Surrogate-model predictions:

Compound & Symmetry & System & Method & Result \\
\hline
PdRu3O8 & Immm, orthorhombic & - & ML-r²SCAN & E_f -1.02 eV per atom \\
Pa2SrO6 & Immm, orthorhombic & (130) slab & ML-r²SCAN & ionisation energy 6.15 eV \\